ordered WTe1.5S0.5 (P3m1) by ML-r2SCAN+rVV10 shifted to the HSE06 gap => α at 589 nm (direct transitions only) 22.5 per μm
Tl3Cr2Fe3Cl16 (Pnma) by ML-r2SCAN+U+rVV10 shifted to the HSE06 gap => α at 589 nm (direct transitions only) 0.0 per μm
C13H11ClO5 (P-1) by ML-r2SCAN+rVV10 shifted to the HSE06 gap => α at 589 nm (direct transitions only) 0.0 per μm
Zr9CrO20 (P1) by ML-r2SCAN+U shifted to the HSE06 gap => α at 589 nm (direct transitions only) 0.0 per μm
KBr2Cl (Cm) by ML-r2SCAN+rVV10 shifted to the HSE06 gap => α at 589 nm (direct transitions only) 0.0 per μm
FeSbSe (R32) by ML-r2SCAN shifted to the HSE06 gap => α at 589 nm (direct transitions only) 39.5 per μm
LiUH2F8 (P213) by ML-r2SCAN+rVV10 shifted to the HSE06 gap => α at 589 nm (direct transitions only) 0.0 per μm
WRe3S4Br4 (P3m1) by ML-r2SCAN shifted to the HSE06 gap+SOC => α at 589 nm (direct transitions only) 2.6 per μm